Machine-learning estimates, not calculations

surrogate r²SCAN+rVV10 gives a film of fcc Al(111) on bcc Na(110) a work of separation per unit area of 0.9 J/m².

surrogate r²SCAN+rVV10 gives a film of orthorhombic IrGe(011) on tetragonal FeNi(001) a work of separation per unit area of 3.5 J/m².